Machine-learning estimates, not calculations

Within ML-HSE06, Fe on Ga's site next to interstitial Cu in beta-Ga2O3 in C2/m (remark: shallow levels aren't counted) is found to have a thermodynamic charge transition level (+2/+1) from the valence band of 1.94 eV.

Within estimated HSE06, Pd in place of one C atom next to Si replacing a C atom in 4H-SiC is found to have a binding energy for all-neutral constituents of 0.41 eV.

A complex of Zr on the Sc site and interstitial Cu in cubic Sc2O3 in Ia-3 was studied in ML-predicted HSE06 (remark: shallow levels aren't counted), where its energy of the +2/0 transition below the conduction band bottom equals 1.13 eV.

In on the Zr sublattice directly beside the Ba_Zr substitutional defect in baddeleyite (ZrO2) was studied in surrogate HSE06, where its binding energy with the Fermi level at mid-gap equals -0.1 eV.

Mg on Hf's site next to interstitial O in HfZrO4 in Pc (an ordered alloy) was studied in ML-predicted HSE06, where its binding energy at E_F = mid-gap equals -0.12 eV.

A Ga interstitial paired with a Ga atom at an interstitial site in wurtzite GaN in P63mc was studied in estimated HSE06, where its fixed-charge binding energy (q = 0) equals 1.37 eV.

Within ML-predicted r2SCAN, interstitial N atoms, q = -1 in α-Al2O3 is found to have a migration barrier of 1.84 eV.

Within surrogate HSE06, Cd on Hf's site next to Y on Hf's site in polar orthorhombic HfO2 is found to have a binding energy (positive if they attract) (Cd_Hf(0) + Y_Hf(-1) → Cd_Hf–Y_Hf(-1)) of 0.44 eV.

Within ML-predicted HSE06, Be_Zn bound to a nearest-neighbour Zn vacancy with charge -2 in ZnSe (zinc-blende) is found to have a hopping barrier for long-range diffusion of 1.49 eV.

Bi on the Si sublattice in the first coordination shell of the Li_i defect in c-Si was studied in ML-HSE06, where its binding energy for all-neutral constituents equals 0.18 eV.

Within estimated HSE06, an extra, interstitial H atom beside substitutional Si on the Sn sublattice in rutile SnO2 (remark: shallow levels aren't counted) is found to have a ε(+2/+1) referenced to the valence band edge of 0.01 eV.

Within estimated HSE06, interstitial H next to interstitial Ni in rutile GeO2 is found to have a pair binding energy (H_i(+1) + Ni_i(+2) → H_i–Ni_i(+3)) of -0.59 eV.

The -2 state of substitutional Zn on the C sublattice diffusing with a C vacancy in diamond was studied in ML-HSE06, where its migration barrier equals 8.54 eV.

Substitutional As on the B site and one Br atom in place of a host N atom on neighbouring sites in cubic BN was studied in estimated HSE06 (remark: shallow levels aren't counted), where its CBM-referenced depth of ε(0/-1) equals 0.42 eV.

B on Si's site next to C on N's site in β-Si3N4 was studied in estimated HSE06, where its binding energy (positive if they attract) (B_Si(0) + C_N(+1) → B_Si–C_N(+1)) equals 1.49 eV.

Co migration by the interstitial mechanism in AlN in P63mc (wurtzite, charge +2) was studied in ML-HSE06, where its migration enthalpy equals 1.62 eV.

Within ML-predicted HSE06, Ca replacing an In atom paired with F in place of one O atom in bixbyite In2O3 is found to have a binding energy with pair and constituents neutral of 2.72 eV.

The nearest-neighbour configuration of Si at a site normally held by Cd and substitutional Ge on the Cd site in cubic CdTe was studied in ML-HSE06, where its fixed-charge binding energy for Ge_Cd(0) + Si_Cd(0) → Ge_Cd–Si_Cd(0) equals 0.31 eV.

Ga at a Si site paired with Nb replacing a Si atom in α-quartz SiO2 was studied in surrogate HSE06 (remark: shallow levels aren't counted), where its transition level above valence band (0/-1) equals 5.66 eV.

Substitutional Hf on the Ga site next to one Ta atom in place of a host Ga atom in CuAu-I ordered InGaAs2 in P-4m2 (an ordered alloy) was studied in ML-HSE06, where its binding energy associated with Hf_Ga(+1) + Ta_Ga(0) → Hf_Ga–Ta_Ga(+1) equals 0.13 eV.

The nearest-neighbour configuration of Te at a site normally held by As and substitutional K on the Ga site in zinc-blende GaAs was studied in surrogate HSE06, where its binding energy (positive if they attract) (K_Ga(0) + Te_As(+1) → K_Ga–Te_As(+1)) equals 0.4 eV.